ML estimates for known or invented materials (not first-principles results).

Calculations on a Si_{Ga} center in chalcopyrite-ordered GaSb0.5As0.5 (at the allowed chemical potentials that minimize its formation energy) with ML-r2SCAN+rVV10 with HSE06 band edges (remark: further charges may be stable) yield a formation energy with the Fermi level at midgap of 0.72 eV.
Calculations on a H_{i} center in BeSiAs2 (Pmc2_1) with an ML model of the study of a defect (r2SCAN, against HSE06's band edges) (remark: further charges may be stable) yield a defect formation enthalpy at mid-gap EF under the growth conditions most favourable to the defect of 2.00 eV.
Calculations on a Ba_{Rb} center in Rb2Pd3Se4 (Fddd) (at the allowed chemical potentials that minimize its formation energy) with ML-r2SCAN+rVV10 with HSE06 band edges (remark: further charges may be stable) yield a formation energy with the Fermi level at midgap of 0.70 eV.
Calculations on a Zn_{In} center in ordered In0.25Al0.75Sb (P-43m) (at the allowed chemical potentials that minimize its formation energy) with ML-r2SCAN+rVV10 with HSE06 band edges (remark: further charges may be stable) yield a formation energy with the Fermi level at midgap of -0.16 eV.